# Surrogate-model predictions for possibly hypothetical materials (not calculations)

Task: estimate the ML-r²SCAN result for Cd2Nb2O7 (#36).
Answer: compression modulus 128 GPa

Task: estimate the ML-HSE06 result for Ho on Pd's site in PdS (P42/mbc) (remark: further charges may be stable; 4f levels left out).
Answer: (0/+) thermodynamic transition level above the valence band edge 1.0 eV

Task: estimate the ML-r²SCAN+rVV10 with HSE06 band edges result for the SrS2(100)/polar orthorhombic ZrO2(110) heterojunction.
Answer: valence-band edge of the film above that of the substrate 3.3 eV

Q: What does ML-r²SCAN give for K2SiO2(OH)2 (#2)?
A: The estimated energy gap is 4.9 eV.

Task: estimate the ML-r²SCAN+rVV10 result for hexagonal Co(0001)/GeSe(100) (remark: this method failed a lab check).
Answer: work of separation 1.6 J/m^2

Q: What does ML-r²SCAN with HSE06's shift give for amorphous germanium-antimony-selenium (31 at.% Ge, 25 at.% Sb and 44 at.% Se) (remark: a learned potential made the glass; this method failed a lab check)?
A: The estimated Eg (Tauc) is 0.7 eV.

Q: What does ML-r²SCAN with HSE06 band edges give for vanadium incorporated on the Zn sublattice in CdZn3Si4As8 (#81) (remark: further charges may be stable)?
A: The (0/+) thermodynamic transition level above the valence band edge is 0.7 eV.

Q: What does ML-r²SCAN give for TaNi2Zn (#123)?
A: The ωp is 5.6 eV.

Task: estimate the ML-r²SCAN+rVV10 with HSE06 band edges result for the Pt3Sn(111)/ZnTiO3(0001) (ilmenite type) interface.
Answer: electron injection barrier 2.3 eV

Task: estimate the ML-HSE06 result for Br_i in BiBr3 (#176) (remark: further charges may be stable).
Answer: (-/0) thermodynamic transition level above the valence band edge 1.8 eV

Task: estimate the ML-r²SCAN+U result for MnCrTeO6 (#2).
Answer: me* 2.2 m_0

Task: estimate the ML-RPBE result for a (010) slab of Zn5Co9NiSi5 (#31).
Answer: OH adsorption energy (RPBE) -0.1 eV

Q: What does ML-r²SCAN+rVV10 with HSE06 band edges give for O_P in Cs5SnP3 (#62) (at the defect's most favorable μ limit) (remark: further charges may be stable)?
A: The formation energy with the Fermi level at midgap is 1.1 eV.

Task: estimate the ML-r²SCAN+rVV10 with HSE06 band edges result for 1L MoSSe (S side down) in contact with Ir(110) (remark: this method failed a lab check).
Answer: electron injection barrier 0.7 eV

Q: What does ML-HSE06+SOC give for In0.5625Ga0.4375As/MgS0.3125Se0.6875 on InP(001) (remark: this method failed a lab check)?
A: The valence-band edge of the first layer above that of the second layer is 1.9 eV.

Task: estimate the ML-r²SCAN+rVV10 result for amorphous Ta17.6Si10.9Te1.8O69.6 (remark: a learned potential made the glass).
Answer: Young's modulus of elasticity 76 GPa

Q: What does an ML model of the study of adsorption in HSE06+D4 (starting from r²SCAN's structures) give for a (0001) slab of InAlSeS (#164)?
A: The CO adsorption energy (HSE06+D4) is -0.1 eV.

Q: What does ML-r²SCAN give for Ti12PdZn3 (#123)?
A: The E_form is -0.2 eV/atom.

Task: estimate the ML model of a dielectric-dependent hybrid+SOC result for the SrTiO3/NaNbxSb1−xO3 (x = 0.75) heterojunction on a (001) PbTiO3 substrate (remark: this method failed a lab check).
Answer: conduction-band edge of the second layer above that of the first layer -0.3 eV

Q: What does ML-r²SCAN with HSE06 band edges give for Si on Ga's site in InGaP2 (I-42d) (in the growth that favours it most) (remark: further charges may be stable)?
A: The formation energy with the Fermi level at midgap is 0.1 eV.

Task: estimate the ML-r²SCAN+rVV10 result for SnH7C4N7O8 (#160).
Answer: me* 5 m_0

Q: What does ML-r²SCAN+U give for K2LiGaO4 (#12)?
A: The mh is 5 m_0.

Task: estimate the ML-r²SCAN+rVV10 result for amorphous Ti30Hf3.3O66.7 (remark: a learned potential made the glass).
Answer: Young's modulus of elasticity 128 GPa

Task: estimate the ML-r²SCAN+rVV10 result for CsRbMn8Te6As2 (#9).
Answer: low-frequency dielectric constant 10

Task: estimate the ML-r²SCAN result for the Sc5Si3/Si(111) interface, with Ga segregation.
Answer: interface energy per unit area 0.6 J/m^2

Q: What does an ML model of a dielectric-dependent hybrid+SOC give for the SrZrxGe1−xO3 (x = 0.75)/SrTiO3 heterojunction on a (001) SrTiO3 substrate (remark: this method failed a lab check)?
A: The valence-band edge of the first layer above that of the second layer is -0.7 eV.

Q: What does ML-r²SCAN give for ScNbAuC (#160)?
A: The compression modulus is 153 GPa.

Q: What does ML-r²SCAN+rVV10 with HSE06 band edges give for 1L PdSe2 in contact with Fe(110) (remark: this method failed a lab check)?
A: The electron injection barrier is 1.1 eV.

Task: estimate the ML-r²SCAN result for a (10-12) slab of NbAuAl (#194).
Answer: γ_surf 1.7 J/m^2

Q: What does ML-r²SCAN give for neutral V_Te in Cu2CdSiTe2Se2 (#5) (μ_Te at the Te-rich limit)?
A: The E_f is 2.2 eV.

Q: What does ML-r²SCAN give for largely disordered NiCu on amorphous Al2O3 (remark: a learned potential made the glass)?
A: The unrelaxed interfacial separation energy per unit area is 1.3 J/m^2.

Q: What does ML-r²SCAN give for YZnGa5 (P4/mmm)?
A: The ωp is 6.6 eV.